(SiO₂)₀.₆₈₁(TiO₂)₀.₂₃₈(Ta₂O₅)₀.₀₄₉(Bi₂O₃)₀.₀₃₂ glass
functional: ML-r2SCAN+rVV10
remark: a learned potential made the glass
gravimetric density: 3.33 g/cc

Cs2AgGdHF5 in P3m1, (11-20) surface
functional: ML-r²SCAN
E_vac − E_VBM: 4.93 eV

Zn₃TeSe₂ in Pbca, orthorhombic
functional: ML-GW (G₀W₀@r2SCAN)
predicted band gap: 2.57 eV

Mg2PdPt in I4/mmm, (001) surface
functional: ML-r2SCAN+rVV10
work function φ: 3.97 eV

diamond(111)–Zr₂Si interface
functional: ML-r2SCAN with HSE06 band edges
remark: this method failed a lab check
n-SBH: 4.05 eV

RhPt₇(001) surface in Pmma, orthorhombic
functional: ML-r²SCAN
energy of adsorption of H₂O (r²SCAN meta-GGA): -0.72 eV

Sr₂HfO₄ in P4₂/ncm, tetragonal
functional: ML-r²SCAN
lattice contribution to the thermal conductivity at 300 K (directional average, single isotope per element, r2SCAN + BTE): 2.21 W/mK

film of P2₁3 PtAl(110) on P-4m2 InGaAs₂(112) [zincblende (110)]
functional: ML-r2SCAN+rVV10 with HSE06 band edges
remark: this method failed a lab check
n-SBH: 0.12 eV